Estimates, from a fitted model

# ML-estimated band gap energy [electron volts]; ML-estimated highest phonon frequency [cm⁻¹]; ML-estimated bulk modulus [GPa]
Gd0.196Y0.784Eu0.01Tb0.01AlO3: 6.95 780 203
ReTe3NCl22: 2.14 660 10.0
Pnma SrLu2Se4: 2.34 200 60
Ba5Ge2N6: 1.86 700 69
P-31m InGe0.03Si0.97Se3: 1.74 540 36.4
SrSiAg2Te4: 1.13 330 33.9
La3NdCuS7: 2.05 350 73
MoGd0.22S1.78: 0.63 430 100
CsGdCl4: 5.95 250 22.2
CsErCdSe3: 2.53 210 25.4
Rb4CdSb2Cl12: 2.98 300 17.3
Zn0.3Hg0.7S: 1.24 340 62
CuCr5S8: 0.97 400 95
Rb2KIrBr6: 1.99 230 15.6
CdIn2Se2S2: 1.93 300 52
K2Gd2Sb2S9: 1.97 380 30.5
HfSnTe4: 0.40 200 28.1
CuNb2PS10: 1.49 630 27.9
Mg2AlAgSe4: 2.87 360 55
Ba2.91Eu0.09SnSb2Se8: 1.04 230 35.5
EuCs2GeSe4: 2.03 260 20.2
I4/m Rb1.54Cu2.3Ti5.7O16: 1.96 840 127
Ge0.44Ba0.56Bi2Te4: 0.21 150 35.3
CrSb7Te12: 0.22 180 36.5
Rb2Mg3Te4: 3.12 270 21.1
Pc MgSiAg2S4: 3.26 530 62
BaNdAuS3: 2.35 290 55
P-42_1m ErAgTe2: 1.24 160 46.6
LaAsS4: 2.58 440 41.8
KGaN4O12: 4.36 1600 21.1
Rh0.6365Ga0.0335Se2: 0.77 280 86
Bi2Mo0.96W0.04O6: 2.53 910 52